Neural-network predictions for materials that may not exist (not simulated directly):

Formula & Space group & Functional & States at Fermi level [per eV per atom] \\
\hline
Pd10CaSr & P-4m2, no. 115 & ML-DFT-r2SCAN & 1.03 \\
Ti4NS3 & Cmmm, no. 65 & ML-DFT-r2SCAN & 0.509 \\
CaCu2P & P-6m2, no. 187 & ML-DFT-r2SCAN & 0.335 \\
MnTh3C & P4/nmm, no. 129 & ML-DFT-r2SCAN & 0.86 \\